# ML estimates for known or invented materials

ML-DD-RSH-CAM run on CaSn2F6 (P-1), F vacancy (remark: further charges may be stable) finished: transition level above valence band (+1/0) = 4.0 eV
ML-HSE run on ScNbO4 (P2/c), substitutional F on the O site (remark: further charges may be stable) finished: transition level above valence band (+1/0) = 4.2 eV
ML-r2SCAN with HSE06 band edges run on In2O(AsO4) (P-1), As vacancy (remark: further charges may be stable) finished: transition level above valence band (+1/0) = 1.3 eV
ML-DD-RSH-CAM run on ordered In0.5Ga1.5O3 (P-1), Sc in an interstitial position (remark: further charges may be stable) finished: transition level above valence band (+1/0) = 5.2 eV
ML-r2SCAN+rVV10 with HSE06 band edges run on BaSr2As2 (P-3m1), substitutional Sm on the Sr site (remark: further charges may be stable; 4f levels left out) finished: transition level above valence band (+1/0) = 2.0 eV
ML-r2SCAN with HSE06 band edges run on Ti2Pd2InSb (I-42d), Pd vacancy (remark: further charges may be stable) finished: transition level above valence band (+1/0) = 0.4 eV
ML-r2SCAN with HSE06 band edges run on BaMg3HfN4 (Cm), N vacancy (remark: further charges may be stable) finished: transition level above valence band (+1/0) = 2.8 eV
ML-HSE run on Li2MgBr4 (Cmmm), Se on Br's site (remark: further charges may be stable) finished: transition level above valence band (+1/0) = 1.5 eV
ML-r2SCAN with HSE06 band edges run on Y2S3 (C2/m), H on S's site (remark: further charges may be stable) finished: transition level above valence band (+1/0) = 2.4 eV
ML-HSE run on GaP (F-43m), antisite P on the Ga sublattice (remark: further charges may be stable) finished: transition level above valence band (+1/0) = 1.3 eV
ML-DD-RSH-CAM run on Rh2O3 (Pbcn), substitutional F on the O site (remark: further charges may be stable) finished: transition level above valence band (+1/0) = 2.0 eV
ML-HSE run on Ti2WO4(PO4)2 (Pbcn), substitutional Nb on the Ti site (remark: further charges may be stable) finished: transition level above valence band (+1/0) = 3.7 eV
ML-r2SCAN+rVV10 with HSE06 band edges run on chalcopyrite CuInTe2, antisite Te on the In sublattice (remark: further charges may be stable) finished: transition level above valence band (+1/0) = 0.3 eV
ML-r2SCAN with HSE06 band edges run on Sc4Ga2O9 (P-3c1), O self-interstitial (remark: further charges may be stable) finished: transition level above valence band (+1/0) = 1.0 eV
ML-r2SCAN+rVV10 with HSE06 band edges run on Cd2SnSiP4 (I-4), Sn vacancy (remark: further charges may be stable) finished: transition level above valence band (+1/0) = 0.8 eV
ML-HSE run on RuMo2Se4 (P-1), substitutional Br on the Se site (remark: further charges may be stable) finished: transition level above valence band (+1/0) = 0.9 eV